{"formula": "monolayer WSSe (Se side down) on Tl(10-10)", "xc": "ML-r2SCAN+rVV10 with HSE06 band edges", "remark": "this method failed a lab check", "n-type SBH [eV]": 0.59}
{"formula": "MoSi2(110)/monolayer SnSe2 contact", "xc": "ML-r2SCAN+rVV10 with HSE06 band edges", "remark": "this method failed a lab check", "n-type SBH [eV]": 0.10}
{"formula": "monolayer MoS2 on PtTe", "xc": "ML-r2SCAN+rVV10 with HSE06 band edges", "remark": "this method failed a lab check", "n-type SBH [eV]": 0.74}
{"formula": "monolayer HfSe2 on Mg(10-10)", "xc": "ML-r2SCAN+rVV10 with HSE06 band edges", "remark": "this method failed a lab check", "n-type SBH [eV]": 0.16}
{"formula": "As(0001)/monolayer TiS3 contact", "xc": "ML-r2SCAN+rVV10 with HSE06 band edges", "remark": "this method failed a lab check", "n-type SBH [eV]": 0.28}
{"formula": "V(110)/monolayer BiOCl contact", "xc": "ML-r2SCAN+rVV10 with HSE06 band edges", "remark": "this method failed a lab check", "n-type SBH [eV]": -0.06}
{"formula": "Rh(100)/monolayer GaTe contact", "xc": "ML-r2SCAN+rVV10 with HSE06 band edges", "remark": "this method failed a lab check", "n-type SBH [eV]": 0.90}
{"formula": "IrO2(110)/monolayer SnSe2 contact", "xc": "ML-r2SCAN+rVV10 with HSE06 band edges", "remark": "this method failed a lab check", "n-type SBH [eV]": 0.49}
{"formula": "IrO2(110)/monolayer TiS3 contact", "xc": "ML-r2SCAN+rVV10 with HSE06 band edges", "remark": "this method failed a lab check", "n-type SBH [eV]": 0.15}
{"formula": "monolayer HfS2 on PdBi2", "xc": "ML-r2SCAN+rVV10 with HSE06 band edges", "remark": "this method failed a lab check", "n-type SBH [eV]": 0.24}
{"formula": "Os(0001)/monolayer WSi2N4 contact", "xc": "ML-r2SCAN+rVV10 with HSE06 band edges", "remark": "this method failed a lab check", "n-type SBH [eV]": 1.63}
{"formula": "Ru(0001)/monolayer WS2 contact", "xc": "ML-r2SCAN+rVV10 with HSE06 band edges", "remark": "this method failed a lab check", "n-type SBH [eV]": 0.78}
{"formula": "IrTe2/monolayer SnS contact", "xc": "ML-r2SCAN+rVV10 with HSE06 band edges", "remark": "this method failed a lab check", "n-type SBH [eV]": 1.52}
{"formula": "Cu3Au(111)/monolayer MoSe2 contact", "xc": "ML-r2SCAN+rVV10 with HSE06 band edges", "remark": "this method failed a lab check", "n-type SBH [eV]": 0.63}
{"formula": "Pd(100)/monolayer PbI2 contact", "xc": "ML-r2SCAN+rVV10 with HSE06 band edges", "remark": "this method failed a lab check", "n-type SBH [eV]": 1.00}
{"formula": "NbN(100)/monolayer MoSSe (S side down) contact", "xc": "ML-r2SCAN+rVV10 with HSE06 band edges", "remark": "this method failed a lab check", "n-type SBH [eV]": 0.31}
{"formula": "Cu(100)/monolayer ZrS3 contact", "xc": "ML-r2SCAN+rVV10 with HSE06 band edges", "remark": "this method failed a lab check", "n-type SBH [eV]": 0.25}
{"formula": "Sn(100)/monolayer MoSSe (Se side down) contact", "xc": "ML-r2SCAN+rVV10 with HSE06 band edges", "remark": "this method failed a lab check", "n-type SBH [eV]": 0.84}
{"formula": "monolayer HfS2 on VN(100)", "xc": "ML-r2SCAN+rVV10 with HSE06 band edges", "remark": "this method failed a lab check", "n-type SBH [eV]": 0.26}
{"formula": "Al(111)/monolayer Bi2Se3 contact", "xc": "ML-r2SCAN+rVV10 with HSE06 band edges", "remark": "this method failed a lab check", "n-type SBH [eV]": -0.86}
{"formula": "ZrN(100)/monolayer WSe2 contact", "xc": "ML-r2SCAN+rVV10 with HSE06 band edges", "remark": "this method failed a lab check", "n-type SBH [eV]": 0.31}
{"formula": "monolayer α-In2Se3 (tetrahedral In down) on HfN(100)", "xc": "ML-r2SCAN+rVV10 with HSE06 band edges", "remark": "this method failed a lab check", "n-type SBH [eV]": 0.02}
{"formula": "Hf(0001)/monolayer MoTe2 contact", "xc": "ML-r2SCAN+rVV10 with HSE06 band edges", "remark": "this method failed a lab check", "n-type SBH [eV]": 0.61}
{"formula": "Sb(01-12)/monolayer PdS2 contact", "xc": "ML-r2SCAN+rVV10 with HSE06 band edges", "remark": "this method failed a lab check", "n-type SBH [eV]": 0.48}
{"formula": "MoSi2(110)/monolayer GaTe contact", "xc": "ML-r2SCAN+rVV10 with HSE06 band edges", "remark": "this method failed a lab check", "n-type SBH [eV]": 0.49}
{"formula": "RuO2(110)/monolayer SnO contact", "xc": "ML-r2SCAN+rVV10 with HSE06 band edges", "remark": "this method failed a lab check", "n-type SBH [eV]": 2.32}
{"formula": "monolayer WS2 on NbS2", "xc": "ML-r2SCAN+rVV10 with HSE06 band edges", "remark": "this method failed a lab check", "n-type SBH [eV]": 1.98}
{"formula": "monolayer Bi2Te3 on Mg(10-10)", "xc": "ML-r2SCAN+rVV10 with HSE06 band edges", "remark": "this method failed a lab check", "n-type SBH [eV]": -0.89}
{"formula": "Td-MoTe2/monolayer Bi2Te3 contact", "xc": "ML-r2SCAN+rVV10 with HSE06 band edges", "remark": "this method failed a lab check", "n-type SBH [eV]": -0.20}
{"formula": "monolayer MoSe2 on Ti(10-10)", "xc": "ML-r2SCAN+rVV10 with HSE06 band edges", "remark": "this method failed a lab check", "n-type SBH [eV]": 0.98}
{"formula": "W(111)/monolayer SnS contact", "xc": "ML-r2SCAN+rVV10 with HSE06 band edges", "remark": "this method failed a lab check", "n-type SBH [eV]": 0.83}
{"formula": "NiSi2(111)/monolayer WSi2N4 contact", "xc": "ML-r2SCAN+rVV10 with HSE06 band edges", "remark": "this method failed a lab check", "n-type SBH [eV]": 1.47}